The following values are all machine-learning estimates of the named functional's results, rather than calculations or measurements. Some random noise has been added.

The short answer is that the ML-estimated HSE binding energy (positive = bound) for neutral pair from neutral constituents for the complex formed by a Sn vacancy and a vanadium substitutional on Sn in α-tin(II) oxide (P4/nmm, #129) is about 1.2 eV.
The pairing energy (isolated neutral defects minus neutral pair, positive if bound) that ML-estimated HSE assigns to a pair of adjacent defects in 1L molybdenum ditelluride comprising one Bi atom in place of a host Mo atom and an added Nb atom on top of the layer is 2.0 eV.
ML-estimated HSE predicts the binding energy (positive if they attract) (between neutral defects) for Se replacing O neighboring W at an interstitial site in theta-aluminium oxide to be about -0.3 eV.
The ML-estimated HSE value of the binding energy (drop in energy from two distant neutral defects to one neutral pair) for 1L molybdenum diselenide containing one N atom in place of a host Se atom and a single Na atom replacing Mo as nearest neighbours is about 0.6 eV.
The predicted binding energy (positive = bound) for neutral defects for Fe on B's site next to Ni on B's site in h-BN (P63/mmc), using ML-estimated HSE, is about 1.1 eV.
Within the ML-estimated HSE approximation, the binding energy Eb (neutral defects, energy cost of separating the pair) for O incorporated on the S sublattice next to Pd incorporated on the Mo sublattice in molybdenite (MoS2) (P63/mmc, #194) takes the value 0.3 eV.
Our ML-estimated HSE estimate of the neutral-state binding energy for substitutional Br on the S site next to a single C atom replacing S in 1L molybdenum disulfide is 2.1 eV.
Going by ML-estimated HSE, the defect-pair binding energy for the nearest-neighbour configuration of Sn substituting for W and the F_S substitutional defect in 1L tungsten disulfide (remark: all defects neutral) should be about 2.1 eV.
ML-estimated HSE puts the binding energy E_b for neutral pair from neutral constituents (positive means attraction) for a pair made of interstitial Zr and Pt on the Ga site in Ga1 Sb1 at 1.7 eV.
Within the ML-estimated HSE approximation, the pairing energy for neutral pair from neutral constituents (positive if bound) for the Ge–Cl complex (Ge_Zn–Cl_i) in zinc-blende ZnSe (F-43m) takes the value 2.3 eV.
Within the ML-estimated HSE approximation, the binding energy (positive if they attract) (between neutral defects) for a nearest-neighbor Hf(Zn)–As(S) pair in zinc-blende ZnS (No. 216) takes the value 3.8 eV.
For reference, the ML-estimated HSE Eb (neutral pair from neutral constituents, isolated defects minus complex) for a Te–Fe defect pair (Te_O–Fe_i) in monoclinic ZrO2 (#14) is 0.0 eV.
The ML-estimated HSE result for the association energy (energy cost of separating the pair) for neutral pair from neutral constituents of the titanium-zinc pair (Tiᵢ–Znᵢ) in zincblende GaSb is 0.7 eV.
System: Bi on Se's site next to interstitial Li in zinc-blende ZnSe (F-43m); functional: ML-estimated HSE; binding energy of the complex for neutral defects (positive = bound): 2.00 eV.
For reference, the ML-estimated HSE binding energy (neutral pair from neutral constituents, > 0 is attractive) for O on As's site next to interstitial Pt in cubic BAs (F-43m) is 3.6 eV.
The ML-estimated HSE functional places the E_bind for neutral defects (positive = bound) for the Auᵢ–Auᵢ complex in rutile (TiO₂) at 0.0 eV.
Using ML-estimated HSE, we find that the binding energy E_b (energy cost of separating the pair) for neutral pair from neutral constituents for O on S's site next to interstitial C in 2H-WS2 (P63/mmc) is about 1.0 eV.
